ML estimates for possibly hypothetical materials:

Calculations on the (010) surface of MnF5 in Pbcm (from the bulk band edges) with ML-r2SCAN+U+rVV10 yield an IP of 9.80 eV.